{"formula": "Cs2Li3AlO4", "sg": "Ibam", "case": "(001) surface, from the bulk band edges", "xc": "ML-r2SCAN", "VBM depth below vacuum [eV]": 2.29}
{"formula": "YPtGe₂", "sg": "Cmcm", "xc": "ML-r2SCAN", "ρ(300 K) [μΩ-cm]": 31.4}
{"formula": "Cs2Rb3Sr2Ta2S8F3", "sg": "C2", "xc": "ML-r2SCAN", "formation energy per atom [eV/atom]": -2.12}
{"formula": "glassy aluminum silicon oxynitride (Si/(Al+Si) = 0.48, N/(N+O) = 0.4)", "xc": "ML-r2SCAN with HSE06's shift", "remark": "a learned potential made the glass; this method failed a lab check", "predicted band gap energy by the Tauc method [eV]": 5.14}
{"formula": "BaAgSn₂S₄", "sg": "Cmcm", "xc": "ML-r2SCAN+rVV10", "compression modulus [GPa]": 55}
{"formula": "monolayer PbI2 on Os(10-10)", "xc": "ML-r2SCAN+rVV10", "W_ad (unrelaxed) [J/m^2]": 0.85}
{"formula": "glassy silicon aluminum yttrium oxynitride (Al/(Si+Al+Y) = 0.12, Y/(Si+Al+Y) = 0.08, N/(N+O) = 0.66)", "xc": "ML-r2SCAN+rVV10", "remark": "a learned potential made the glass", "density [g cm⁻³]": 3.14}
{"formula": "melt-quenched amorphous Fe₀.₇₆Al₀.₁₁B₀.₀₈Si₀.₀₅", "xc": "ML-r2SCAN", "remark": "a learned potential made the glass", "energy of formation [eV/atom]": -0.02}
{"formula": "Sc₆HfS₈", "sg": "Fm-3m", "xc": "ML-PBEsol", "ρ(300 K) [μΩ-cm]": 32.4}
{"formula": "glassy silicon scandium strontium aluminum oxynitride (Sc/(Si+Sc+Sr+Al) = 0.27, Sr/(Si+Sc+Sr+Al) = 0.11, Al/(Si+Sc+Sr+Al) = 0.1, N/(N+O) = 0.25)", "xc": "ML-r2SCAN", "remark": "a learned potential made the glass", "ΔE_f [eV/atom]": -2.70}
{"formula": "Ca₂MgMoO₆", "sg": "P2₁/c", "case": "at a temperature of 300 K", "xc": "ML-r2SCAN", "monoisotopic lattice thermal conductivity [W/(m·K)]": 4.7}
{"formula": "MgGa₂TiO₆(001) surface", "sg": "Pm", "case": "from the bulk band edges", "xc": "ML-HSE06", "VBM depth below vacuum [eV]": 8.06}